ML estimates for real and hypothetical materials (not simulated directly).

amorphous Si89Hf11 oxynitride with 35% N was studied in ML-r2SCAN+rVV10 (remark: a learned potential made the glass), where its density equals 3.34 g/cm³. Within ML-r2SCAN+rVV10, B₄₀.₇Mg₁.₇O₄₇.₂N₁₀.₄ glass (remark: a learned potential made the glass) is found to have a density of 2.05 g/cm³. Within ML-r2SCAN+rVV10, Se-S-Sb-Te glass (31 at.% S, 18 at.% Sb and 16 at.% Te, balance Se) (remark: a learned potential made the glass) is found to have a density of 4.44 g/cm³. Within ML-r2SCAN+rVV10, Ge-Te-Se glass (44 at.% Te and 6 at.% Se, balance Ge) (remark: a learned potential made the glass) is found to have a density of 5.45 g/cm³. amorphous Ir72Ba24Hf4 oxide was studied in ML-r2SCAN+rVV10 (remark: a learned potential made the glass), where its density equals 7.74 g/cm³. Ga-Si-P-O glass (cation ratio Ga:Si:P = 49:35:16) was studied in ML-r2SCAN+rVV10 (remark: a learned potential made the glass), where its density equals 3.32 g/cm³. Within ML-r2SCAN+rVV10, Sn-Ge-W-O glass (cation ratio Sn:Ge:W = 42:40:18) (remark: a learned potential made the glass) is found to have a density of 5.40 g/cm³. Within ML-r2SCAN+rVV10, amorphous Ge18Se37Te45 (remark: a learned potential made the glass) is found to have a density of 4.93 g/cm³. Within ML-r2SCAN+rVV10, Se-Ge-Sb glass (34 at.% Ge and 26 at.% Sb, balance Se) (remark: a learned potential made the glass) is found to have a density of 5.16 g/cm³. Within ML-r2SCAN+rVV10, Si-Y-O glass (cation ratio Si:Y = 69:31) (remark: a learned potential made the glass) is found to have a density of 3.26 g/cm³. Hf-Sc-La-O glass (cation ratio Hf:Sc:La = 75:15:10) was studied in ML-r2SCAN+rVV10 (remark: a learned potential made the glass), where its density equals 8.42 g/cm³. Nb-Ge-Zr-O glass (cation ratio Nb:Ge:Zr = 65:19:16) was studied in ML-r2SCAN+rVV10 (remark: a learned potential made the glass), where its density equals 4.34 g/cm³. Within ML-r2SCAN+rVV10, Al₂₀.₆Si₁₃.₁Y₃.₂B₂.₈O₄₉.₆N₁₀.₉ glass (remark: a learned potential made the glass) is found to have a density of 3.06 g/cm³. Within ML-r2SCAN+rVV10, amorphous Si74B15P11 oxide (remark: a learned potential made the glass) is found to have a density of 2.19 g/cm³. Si-Te-Ge-Se glass (25 at.% Te, 23 at.% Ge and 23 at.% Se, balance Si) was studied in ML-r2SCAN+rVV10 (remark: a learned potential made the glass), where its density equals 4.26 g/cm³. Within ML-r2SCAN+rVV10, amorphous Au51In49 oxide (remark: a learned potential made the glass) is found to have a density of 7.99 g/cm³.